compound	space group	case	method	remark	result
Al₅VCr₄Pt₁₂	Pbam	-	ML-r²SCAN	-	estimated band gap 0.00 eV
Ge7H16	Cc	-	ML-HSE	-	estimated band gap 4.36 eV
Ca–Ni–Ta glass (55 at.% Ca, 36 at.% Ni and 9 at.% Ta)	-	-	ML-r²SCAN	a learned potential made the glass	density 3.56 g/cm³
Ce3(BO3)2Cl3	P63/m	at 300 K	ML-r²SCAN+U	-	isotopically pure lattice thermal conductivity 1.66 W/(m K)
(Lu,Mo)Ox-inserted amorphous SiO₂/HfO₂ (inserted cations: 50% Lu, 50% Mo)	-	-	ML-r²SCAN	a learned potential made the glass; this method failed a lab check; the HfO2 is largely crystalline	threshold shift -0.119 V
Sc₂OSe₂	Pnma	-	ML-r²SCAN	-	formation energy -2.51 eV/atom
Ir₅Al₃(010) slab	Pbam	-	ML-r²SCAN	-	surface energy 2.45 J/m2
amorphous Bi17Ga13Ge7Se63	-	-	ML-r²SCAN+D3	a learned potential made the glass	estimated gap without tail states 1.62 eV
amorphous Ge–Te–S (42 at.% Ge, 23 at.% Te and 35 at.% S)	-	-	ML-r²SCAN+rVV10	a learned potential made the glass	density 4.21 g/cm³
Si0.09375Ge0.90625/Si0.5Ge0.5 on Si(001)	-	-	ML-HSE06 with spin–orbit coupling	this method failed a lab check	electron barrier from the first layer into the second -0.17 eV
V₅Si₃/InGaP₂(001) Schottky contact	-	-	ML-r²SCAN	-	interface energy 0.89 J/m²
Rb2In2SnO6	C2/m	-	ML-r²SCAN	-	mean electron effective mass 0.35 m_e
Sc₂GeTe	Cmcm	-	ML-r²SCAN	-	estimated band gap 0.00 eV
A15 W	-	dilute Al solute	ML-r²SCAN	-	heat of solution from its element 0.01 eV
NaInS₂(10-14) grown on AgAlSe₂(103)	-	-	ML-r²SCAN+rVV10 with HSE06 band edges	-	valence offset (film less substrate) -0.88 eV
Zn15BeO16	Cm	-	ML-r²SCAN	-	electronic permittivity 4.20
La6GeTe3S2	P-3m1	-	ML-r²SCAN+rVV10	-	shear modulus 35.6 GPa
Pd₅Au₂In	I4/mcm	-	ML-r²SCAN	-	plasma frequency 4.42 eV
HfTaB₃(021) slab	Cmcm	-	ML-RPBE	-	adsorption energy of OH by RPBE -1.59 eV
Nb(110)/monoclinic tungsten trioxide-structured WO₃(010) stack	-	-	ML-r²SCAN+rVV10 with HSE06 band edges	-	electron barrier -0.14 eV
ordered Cd₀.₇₅Mg₀.₂₅Te(100) slab	P-43m	from the bulk band edges	ML-r²SCAN+rVV10	-	ionization energy 5.58 eV
amorphous SiO₂/HfO₂ stack with an oxide layer whose cations are 50% actinium and 50% ytterbium at a combined areal density of 10.9×10¹⁴ cm⁻²	-	-	ML-r²SCAN	a learned potential made the glass; this method failed a lab check; the HfO2 is largely crystalline	threshold shift -0.468 V
HoFeC2	Cc	C migration by the interstitial mechanism, path: the easiest	ML-r²SCAN on a learned potential's paths	-	migration barrier 0.92 eV
β-Al0.25In0.25Ga1.5O3/β-Al0.5Ga1.5O3 on β-InGaO3(010)	-	-	an ML model of a dielectric-dependent hybrid with spin–orbit coupling	this method failed a lab check	electron barrier from the first layer into the second 0.36 eV
CaBi₂O₄	R3m	-	ML-r²SCANh	without LO-TO splitting	highest zone-center phonon frequency 558 cm-1
Mn₄Si₄O₁₃	P1	-	ML-r²SCAN	-	electronic permittivity 3.57
K₃PuO₄	P2/c	-	ML-HSE	-	estimated band gap 2.95 eV
Zr₃Si₂/SiGe(001) Schottky contact	-	-	ML-r²SCAN	-	interface energy 0.78 J/m²
1L-PdSe₂/Ag(111) interface	-	-	ML-r²SCAN+rVV10 with HSE06 band edges	this method failed a lab check	electron barrier 0.72 eV
Zr11Sc4MnN18	Pbcn	-	ML-r²SCAN, from the Fermi surface	-	mean plasma frequency 2.27 eV
TlLaSb₂Se₆	P2₁/c	-	ML-r²SCAN	-	shear modulus 12.5 GPa
Si0.78125Ge0.21875/Si0.40625Ge0.59375 on Si(001)	-	-	ML-HSE06 with spin–orbit coupling	this method failed a lab check	hole barrier from the first layer into the second -0.40 eV